Estimates, from a fitted model

Table. ML-estimated elastic stiffness constant C11 [GPa].
Ba2SrGa2BrF11: 91
CsAl2F7: 91
Ge0.95Bi0.05: 108
BaNaF3: 101
TaMnSi: 320
Zr0.89Y0.11O1.909: 364
LiB2: 290
K3Sb2Cl13: 16.5
SN3: 22.3
Fm-3m Ca0.75La0.25: 28.4
Sc9Ta3InFe24Sn2: 214
Pd0.9315Ir0.081Mn0.975Te1.0125: 102
Mg2Eu3GeH3O7: 154
Im-3m V0.1Ru0.9: 488
ordered K1.5Na0.5CrS4: 33.5
LuGe2: 141